This document contains no calculations or measurements, only machine-learned estimates of what each named method would give. Some random noise has been added.

ML-predicted r2SCAN | the TiAl(101)/CaF2(111) (fluorite structure) stack with Ti at 4.9 atoms per nm² between the layers (remark: not checked against measurements) | work of adhesion (energy per area to part the interface into relaxed surfaces, leaving the impurity where the energy is lower) | 1.0 J/m2
The predicted relaxed separation energy per unit area for Sn(100) on NbC(001) (rock salt structure) with N impurities at 1.4e15 cm⁻² trapped beneath the film (remark: this method has passed no lab check, and failed one on pairs that react), using ML-predicted r2SCAN+rVV10, is about 0.3 J/m2.
In the ML-predicted r2SCAN description of NiAl(110) deposited over O at a dose of 1.3e15 cm^-2 on Si-ended FeSi-type CoSi(111) (remark: not checked against measurements), the relaxed separation work (lower of the values for leaving the impurity on the film or on the substrate) is 0.8 J/m2.
For an overlayer of Ag(111) on B-type pentoxide-type Ta2O5(100) with 4.7 atoms of O per square nanometre at the buried interface (remark: this method failed a lab check: a work of adhesion's change between two substrates), the ML-predicted r2SCAN+rVV10 relaxed work of separation (cost per unit area of detaching the film, with the impurity on the more favourable face) is 1.1 J/m2.
Evaluating the relaxed separation work (lower of the values for leaving the impurity on the film or on the substrate) for Pb(111) on Ti-ended Ti5Si3(10-11) (Mn5Si3 structure) with B at a coverage of 1 ML between them (remark: this method has passed no lab check, and failed one on pairs that react) with ML-predicted r2SCAN+rVV10 gives 1.3 J/m².
Using ML-predicted r2SCAN, we find that the interfacial work of separation (both surfaces relaxed, impurity retained by the one that binds it more strongly) for an interface holding 1/3 ML of Si between W(110) and N-ended TaN(11-21) (ε-TaN structure) (remark: not checked against measurements) is about 2.96 J/m².
Property: work of separation (relaxed separated slabs minus the joined interface, per unit area, with the impurity on its preferred side); system: Cd(0001)/lithium niobate-type LiNbO3(11-20) with 9.8 atoms of S per square nanometre between film and substrate (remark: not checked against measurements); ML-predicted r2SCAN value: 0.3 J/m2.
